melt-quenched amorphous Y₀.₄₆Nb₀.₄₂Zr₀.₁₂O₁.₉₈ was studied in ML-r²SCAN (remark: a learned potential made the glass), where its low-frequency dielectric constant equals 22. Within ML-r²SCAN, melt-quenched amorphous Ge₀.₄₁Si₀.₁₆Te₀.₄₃ (remark: a learned potential made the glass) is found to have a low-frequency dielectric constant of 21. Within ML-r²SCAN, melt-quenched amorphous Al₀.₆Zr₀.₄O₁.₇ (remark: a learned potential made the glass) is found to have a low-frequency dielectric constant of 15. melt-quenched amorphous Si₀.₆₄Lu₀.₂₇B₀.₀₉O₁.₈₂ was studied in ML-r²SCAN (remark: a learned potential made the glass), where its low-frequency dielectric constant equals 6.3. amorphous In81Si11N8 oxide was studied in ML-r²SCAN (remark: a learned potential made the glass), where its low-frequency dielectric constant equals 15. Within ML-r²SCAN, melt-quenched amorphous B₀.₄₅Si₀.₃₂Mg₀.₂₃O₁.₅₄₅ (remark: a learned potential made the glass) is found to have a low-frequency dielectric constant of 5.0. Within ML-r²SCAN, melt-quenched amorphous SiPOxNy (Si:P = 57:43, O:N = 40:60) (remark: a learned potential made the glass) is found to have a low-frequency dielectric constant of 6.9. Within ML-r²SCAN, melt-quenched amorphous Zr₀.₆₃W₀.₃₇O₂.₃₇ (remark: a learned potential made the glass) is found to have a low-frequency dielectric constant of 17. melt-quenched amorphous Y₀.₂As₀.₁₉Te₀.₂₄Se₀.₃₇ was studied in ML-r²SCAN (remark: a learned potential made the glass), where its low-frequency dielectric constant equals 19. Within ML-r²SCAN, amorphous Al58Si30La12 oxide (remark: a learned potential made the glass) is found to have a low-frequency dielectric constant of 9. Within ML-r²SCAN, melt-quenched amorphous Al₀.₇₉Ge₀.₂₁O₁.₆₀₅ (remark: a learned potential made the glass) is found to have a low-frequency dielectric constant of 9. Within ML-r²SCAN, amorphous Ge19As7Se43S31 (remark: a learned potential made the glass) is found to have a low-frequency dielectric constant of 7.0.